Estimates for ideal, clean interfaces

Q: What does ML-predicted r2SCAN+rVV10 give for Mg(0001)/LaPt₂(110)?
A: The W_sep is 2.43 J m-2.

Task: estimate the ML-predicted r2SCAN+rVV10 result for Pnnm CuSe2(101) on F-43m InP(110) (remark: this method failed a lab check: work of separation).
Answer: W_sep 0.58 J m-2

Q: What does ML-predicted r2SCAN+rVV10 give for Nb₃S₄(101̄0)/TiSe₂(0001)?
A: The W_sep is 1.31 J m-2.

Q: What does ML-predicted r2SCAN+rVV10 give for Cmcm YSi(001) on C2/c V2Se9(110) (remark: this method failed a lab check: work of separation)?
A: The W_sep is 1.94 J m-2.